Machine-learning estimates, not calculations

crystal, theory, interfacial work of separation [J/m^2]
P6_3/mmc Be (10-11) covered by Fm-3m GdSb (100), ML-r2SCAN+rVV10, 1.57